ML-r2SCAN gives In$_{0.52}$Ca$_{0.48}$O$_{1.26}$ glass (remark: a learned potential made the glass) a low-frequency dielectric constant of 14.

ML-PBEsol gives Mn$_{3}$ZnSi$_{4}$(001) surface (space group Pmmm) a workfunction of 4.5 eV.

ML-r²SCAN+rVV10 gives amorphous Lu56Ni27Ti17 oxide (remark: a learned potential made the glass) a Young's modulus (Y) of 117 GPa.

ML-HSE06 predicts that Cl on S's site in Cd5SeS4 (space group R3m) (remark: further charges may be stable) has a (0/+) defect level above the top of the valence band of 1.7 eV.

ML-r2SCAN predicts that ZnNi$_{4}$O$_{5}$(105) surface (space group Immm) has an ionization energy of 4.7 eV.

ML-r2SCAN predicts that ScNi2P2 (space group I4/mmm) has an intrinsic resistivity at 300 K of 17 uOhm cm.

ML-r²SCAN+rVV10 with HSE06 band edges predicts that C2/c Ba2ZnO3(001) on P42/mnm SnO2(110) has a valence band offset E$_{v}$(Ba$_{2}$ZnO$_{3}$) − E$_{v}$(SnO$_{2}$) of 1.4 eV.

ML-r2SCAN gives Sr$_{3}$Ca$_{3}$SbRhS$_{9}$ (space group P1) a bulk modulus of 52 GPa.

ML-r²SCAN+rVV10 with HSE06 band edges gives CdSe(10$\bar{1}$0) [P6$_{3}$mc] covered by CaSnF$_{6}$(11$\bar{2}$0) [R$\bar{3}$] a valence band offset E$_{v}$(CaSnF$_{6}$) − E$_{v}$(CdSe) of -5.2 eV.

ML-RPBE predicts that CaTiN$_{2}$(01$\bar{1}$5) surface (space group R$\bar{3}$m) has an OH adsorption energy (RPBE) of -0.4 eV.

ML-r²SCAN+rVV10 with HSE06 band edges gives the Hf(0001)–LiGaO$_{2}$(100) interface an electron injection barrier of 0.8 eV.

ML-HSE06 with spin–orbit coupling gives the In$_{0.75}$Al$_{0.25}$P/Zn$_{0.125}$Mg$_{0.875}$S$_{0.3125}$Se$_{0.6875}$ heterojunction, strained to Ge (110) (remark: this method failed a lab check) a conduction band offset E$_{c}$(Zn$_{0.125}$Mg$_{0.875}$S$_{0.3125}$Se$_{0.6875}$) − E$_{c}$(In$_{0.75}$Al$_{0.25}$P) of 0.2 eV.